Crystal; Symmetry; Functional; Formation energy [eV per atom]
Ba8Sn3O; Pma2; ML-r2SCAN+rVV10; -1.03
YCu3Pd2; Cmmm; ML-DFT (r2SCAN); -0.44
Au6Pt2Ag; P-3m1; ML-DFT (r2SCAN); -0.01
Ca2MgTi3Ga9Ir4; P-4m2; ML-DFT (r2SCAN); -0.61